README: all listed values are machine-learned estimates of what the stated method would give and should not be cited as calculations or measurements. Some random noise has been added.

In this work, the complex binding energy (neutral defects, positive means attraction) for interstitial ruthenium neighboring interstitial scandium in zincblende Si0.5Ge0.5 (F-43m, No. 216, ordered alloy structure) at the surrogate DFT-HSE06 level is 1.2 eV.
The short answer is that the surrogate DFT-HSE06 trapping energy (energy released when the neutral cluster binds one more neutral interstitial) for the tungsten interstitial attached to the dopant-decorated vacancy CV in diamond cubic Si is 3.99 eV.
The surrogate DFT-HSE06 prediction for the binding energy (positive if they attract) (between neutral defects) of the Re–C complex (Re(Si)–C(i)) in zinc-blende Si0.5Ge0.5 (ordered alloy phase) is 2.41 eV.
According to surrogate DFT-HSE06, the trapping energy (energy released when the neutral cluster binds one more neutral interstitial) for the complex formed when the B_i defect joins a vacancy decorated with one P on adjacent substitutional sites in Ge equals 5.5 eV.
We consider the complex formed by a palladium atom occupying a silicon lattice site and a tantalum interstitial in zinc blende SiGe (ordered mixed crystal), for which the surrogate DFT-HSE06 E_bind (positive means attraction) for neutral pair from neutral constituents is about 2.2 eV.
As for the Bi<sub>Si</sub>–Hf<sub>i</sub> complex in diamond cubic Si, the binding energy (positive if they attract) (between neutral defects) with surrogate DFT-HSE06 comes out at 0.5 eV.
Surrogate DFT-HSE06 puts the total complex binding energy (summed formation energies of the neutral constituents minus that of the neutral cluster) for a dopant-vacancy complex of composition Be2CV in germanium at 1.12 eV.
For cobalt at an interstitial site added to a vacancy with four Al on neighbouring lattice sites in diamond-cubic germanium, the surrogate DFT-HSE06 trap binding energy (last interstitial only, all species neutral, positive if trapped) is 2.33 eV.
As for a single tantalum interstitial attached to a complex of one vacancy and one P on adjoining lattice sites in Ge, the trapping energy (energy released when the neutral cluster binds one more neutral interstitial) with surrogate DFT-HSE06 comes out at 3.8 eV.
Applied to the niobium-zirconium pair (Nb<sub>i</sub>–Zr<sub>Si</sub>) in diamond cubic Si, surrogate DFT-HSE06 gives the binding energy of the complex (neutral defects, positive if bound) as about 1.41 eV.
Question: For a Re–Nb defect pair (Re(Ge)–Nbᵢ) in diamond-cubic Ge, what is the E_bind (neutral defects, positive = bound) in surrogate DFT-HSE06? Answer: about 2.14 eV.
With the surrogate DFT-HSE06 functional, the binding energy (positive if they attract) (between neutral defects) for Na on Si's site next to interstitial Nb in diamond cubic Si (Fd-3m) works out to 2.56 eV.
Checked the surrogate DFT-HSE06 binding energy (positive if they attract) (between neutral defects) for a substitutional La dopant next to a substitutional Zn dopant in diamond-cubic germanium (Fd-3m) and got 1.33 eV.
